Rough figures, taken from calculations and perturbed at random.

Note on the aluminum–nitrogen complex (Al_Si–N_O) in zircon-type ZrSiO4: minimum energy found with respect to the nearest pair for charge -2 and defect–defect distance 3.32 Å with approximate DFT (r2SCAN) is -0.6 eV.
The value we adopt for the approximate DFT (r2SCAN) 3D migration energy E_m (upper bound) of argon interstitial migration in ordered ferroelectric hafnium zirconate (Pc, q=0) (remark: r2SCAN's barrier changed by -0.35 eV from the smaller supercell to the larger, so it may not be converged in the cell's size) is 2.69 eV.
Our approximate DFT (r2SCAN) estimate of the activation energy of diffusion for Vac_Au-mediated Ti_Au diffusion in fcc gold (Fm-3m) is 1.88 eV.
If you need the minimum energy found with respect to the nearest pair for charge +3 and defect–defect distance 3.73 Å for C on Ga's site next to F on N's site in wurtzite GaN (P63mc), approximate DFT (r2SCAN) gives 1.8 eV.
Within approximate hybrid DFT (HSE06), the 3D migration barrier for Si migration by the interstitial mechanism in GaP (F-43m, zinc-blende, charge 0) comes to 0.80 eV.
Approximate hybrid DFT (HSE06) | the chlorine–vacancy complex (Cl_O–Vac_O) in alpha-aluminum(III) oxide (R-3c) | trap depth E_c − E_t (+2/+1) | about 4.5 eV
Estimated metastable trap level E_t − E_v (-2/-3) for the lanthanum–strontium complex (La_Hf–Sr_Hf) in hafnium zirconate (HfZrO4) (Pc, atomically ordered alloy) (approximate DFT (r2SCAN)): about 0.63 eV.
